Estimates for ideal, clean interfaces

| crystal | functional | remark | result |
|---|---|---|---|
| Hf₃Ge (100) [P4₂/n] on IrGe (001) [Pnma] | estimated r2SCAN+rVV10 | - | interface separation energy 4.41 J/m2 |
| Ir(111) on ScN(001) (rock salt structure) | estimated r2SCAN+rVV10 | this method failed its lab check | work of interfacial separation per unit area 2.17 J/m2 |
| KYS₂ (101̄4) [R3̄m] on TlBr (110) [Pm3̄m] | estimated r2SCAN+rVV10 | - | interface separation energy 0.5 J/m2 |
| CuZn (110)/Hf-terminated HfB₂ (0001) interface | estimated r2SCAN+rVV10 | this method has passed no lab check, and failed one on pairs that react | work of interfacial separation per unit area 3.82 J/m2 |
| Ho (0001) [P6₃/mmc] on Mo₅Si₃ (110) [I4/mcm] | estimated r2SCAN+rVV10 | - | interface separation energy 3.66 J/m2 |
| DyH₂ (110) [Fm3̄m] on Sm (0001) [P6₃/mmc] | estimated r2SCAN+rVV10 | - | interface separation energy 1.69 J/m2 |
| Nb₅Se₄ (100) [I4/m] on ZrC (100) [Fm3̄m] | estimated r2SCAN+rVV10 | - | interface separation energy 0.84 J/m2 |
| NbSe₃ (001) [P2₁/m] on TaGe₂ (101̄0) [P6₂22] | estimated r2SCAN+rVV10 | - | interface separation energy 1.62 J/m2 |
| ScAlCO (011̄2) [R3̄m] on YVO₄ (110) [I4₁/amd] | estimated r2SCAN+rVV10 | - | interface separation energy 0.93 J/m2 |
| PrHg (111) [Pm3̄m] on WS₂ (0001) [P6₃/mmc] | estimated r2SCAN+rVV10 | this method failed a lab check: work of separation | interface separation energy 1.17 J/m2 |
| Pd (110) [Fm3̄m] on V₃B₄ (001) [Immm] | estimated r2SCAN+rVV10 | - | interface separation energy 4.56 J/m2 |
| TiAl (101)/YB₆ (111) interface | estimated r2SCAN+rVV10 | this method has passed no lab check, and failed one on pairs that react | work of interfacial separation per unit area 3.08 J/m2 |
| R-3m Bi2GeTe4(0001) on F-43m GaP(110) | estimated r2SCAN+rVV10 | - | interface separation energy 0.28 J/m2 |
| MnIr (112) [P4/mmm] on LaRh₂ (100) [Fd3̄m] | estimated r2SCAN+rVV10 | - | interface separation energy 3.76 J/m2 |
| CuMnAs (100) [P4/nmm] on Y₂C (101̄4) [R3̄m] | estimated r2SCAN+rVV10 | - | interface separation energy 2.13 J/m2 |
| Cu₃Sn (100) [Pmmn] on NbB (111) [Cmcm] | estimated r2SCAN+rVV10 | - | interface separation energy 3.21 J/m2 |